Learned estimates of DFT results for possibly hypothetical materials (not calculations):

At the ML-r2SCAN meta-GGA level, Bi3Ir on amorphous HfO2 with 2 O/nm² between them (remark: a learned potential made the glass; this method failed a lab check) shows an effective metal work function of 4.70 eV. At the ML-r2SCAN meta-GGA level, a crystalline MoHfN₂ electrode on a-Al₂O₃, with 7 interfacial O atoms per nm² (remark: a learned potential made the glass; this method failed a lab check) shows an effective metal work function of 5.49 eV. According to ML-r2SCAN meta-GGA, an Al₃Mo electrode on a-HfSiO₄, with 4.5 interfacial O atoms per nm² (remark: a learned potential made the glass; this method failed a lab check) has an effective metal work function of 4.01 eV. At the ML-r2SCAN meta-GGA level, a crystalline PtWN₂ electrode on a-Al₂O₃, with 7 interfacial O atoms per nm² (remark: a learned potential made the glass; this method failed a lab check) shows an effective metal work function of 5.96 eV. According to ML-r2SCAN meta-GGA, a Mg₃Pd electrode on a-HfO₂ (remark: a learned potential made the glass; this method failed a lab check) has an effective metal work function of 3.31 eV. According to ML-r2SCAN meta-GGA, a crystalline In₃NbN₄ electrode on a-ZrO₂ (remark: a learned potential made the glass; this method failed a lab check) has an effective metal work function of 3.95 eV. According to ML-r2SCAN meta-GGA, a PdTl electrode on a-HfO₂ (remark: a learned potential made the glass; this method failed a lab check) has an effective metal work function of 4.12 eV. At the ML-r2SCAN meta-GGA level, a crystalline Hf₃FeN₄ electrode on a-HfO₂ (remark: a learned potential made the glass; this method failed a lab check) shows an effective metal work function of 3.91 eV. According to ML-r2SCAN meta-GGA, a crystalline Pt₃W electrode on a-ZrO₂ (remark: a learned potential made the glass; this method failed a lab check) has an effective metal work function of 4.71 eV. At the ML-r2SCAN meta-GGA level, crystalline Hf3WC4 on amorphous ZrO2 with 7 O/nm² between them (remark: a learned potential made the glass; this method failed a lab check) shows an effective metal work function of 3.66 eV. According to ML-r2SCAN meta-GGA, a ReCa electrode on a-Al₂O₃ (remark: a learned potential made the glass; this method failed a lab check) has an effective metal work function of 3.26 eV. At the ML-r2SCAN meta-GGA level, Sn3W on amorphous Al2O3 (remark: a learned potential made the glass; this method failed a lab check) shows an effective metal work function of 4.34 eV.